ZrB<sub>2</sub> contact on α-Ga<sub>2</sub>O<sub>3</sub>(11-20) by ML-r2SCAN with HSE06 band edges (remark: this method failed a lab check) → electron barrier 0.38 eV
Hf<sub>2</sub>Si contact on diamond(100) by ML-r2SCAN with HSE06 band edges (remark: this method failed a lab check) → electron barrier 3.93 eV
PdSn<sub>4</sub> contact on BP(001) by ML-r2SCAN with HSE06 band edges (remark: this method failed a lab check) → electron barrier 1.13 eV
Be on O-terminated diamond(111) by ML-r2SCAN with HSE06 band edges (remark: this method failed a lab check) → electron barrier 2.47 eV
Pd<sub>3</sub>Pb contact on CdS(0001) by ML-r2SCAN with HSE06 band edges (remark: this method failed a lab check) → electron barrier 0.39 eV
ZrVSi contact on AlGaN<sub>2</sub>(10-10) by ML-r2SCAN with HSE06 band edges (remark: this method failed a lab check) → electron barrier 1.68 eV
TiSb on GaAs(001) by ML-r2SCAN with HSE06 band edges (remark: this method failed a lab check) → electron barrier 0.52 eV
LaB<sub>6</sub> contact on InAlAs<sub>2</sub>(001) by ML-r2SCAN with HSE06 band edges (remark: this method failed a lab check) → electron barrier 0.41 eV
ReSi contact on ZnO(10-10) by ML-r2SCAN with HSE06 band edges (remark: this method failed a lab check) → electron barrier -0.18 eV
Ni2B on ZnO(000-1) by ML-r2SCAN with HSE06 band edges (remark: this method failed a lab check) → electron barrier -0.09 eV
Ru2P on Cd2SeTe(110) by ML-r2SCAN with HSE06 band edges (remark: this method failed a lab check) → electron barrier -0.04 eV
La2Ni3 on N-terminated diamond(001) by ML-r2SCAN with HSE06 band edges (remark: this method failed a lab check) → electron barrier 3.47 eV
Pt3Pb on GaP(110) by ML-r2SCAN with HSE06 band edges (remark: this method failed a lab check) → electron barrier 1.35 eV
Ti<sub>3</sub>Sb contact on AlGaAs<sub>2</sub>(110) by ML-r2SCAN with HSE06 band edges (remark: this method failed a lab check) → electron barrier 0.75 eV
YH2 on GaP(001) by ML-r2SCAN with HSE06 band edges (remark: this method failed a lab check) → electron barrier 0.81 eV
Nb<sub>3</sub>Ir contact on AlGaN<sub>2</sub>(10-10) by ML-r2SCAN with HSE06 band edges (remark: this method failed a lab check) → electron barrier 1.73 eV
CrP<sub>2</sub> contact on 6H-SiC(000-1) by ML-r2SCAN with HSE06 band edges (remark: this method failed a lab check) → electron barrier 1.09 eV
ErSi contact on α-Ga<sub>2</sub>O<sub>3</sub>(11-20) by ML-r2SCAN with HSE06 band edges (remark: this method failed a lab check; 4f levels left out) → electron barrier 0.16 eV
CaAg contact on GaN(0001) by ML-r2SCAN with HSE06 band edges (remark: this method failed a lab check) → electron barrier 0.97 eV
V<sub>3</sub>Rh contact on In<sub>2</sub>AsP(001) by ML-r2SCAN with HSE06 band edges (remark: this method failed a lab check) → electron barrier 0.04 eV
ErH2 on CdSe(10-10) by ML-r2SCAN with HSE06 band edges (remark: this method failed a lab check; 4f levels left out) → electron barrier -0.39 eV
ZrNi2Si2 on 4H-SiC(0001) by ML-r2SCAN with HSE06 band edges (remark: this method failed a lab check) → electron barrier 1.40 eV
VNi<sub>3</sub> contact on GaN(0001) by ML-r2SCAN with HSE06 band edges (remark: this method failed a lab check) → electron barrier 0.79 eV
AuAl<sub>2</sub> contact on GaAs(100) by ML-r2SCAN with HSE06 band edges (remark: this method failed a lab check) → electron barrier 0.74 eV